Calculated results with some random noise added

{"formula": "baddeleyite-type hafnia", "case": "Zr-Zr pair (Zr_Hf–Zr_Hf)", "xc": "approximate HSE06", "binding energy (positive if they attract) (Fermi level at the host's own trapped hole's level) [eV]": -0.11}
{"formula": "alpha-aluminum oxide", "case": "Ga-vacancy pair (Ga_Al–Va_Al)", "xc": "approximate HSE06", "remark": "Ga_Al–v_Al can rearrange into a lower defect; v_Al can rearrange into a lower defect", "binding energy (positive if they attract) (Ga_Al(0) + v_Al(0) → Ga_Al–v_Al(0)) [eV]": 0.03}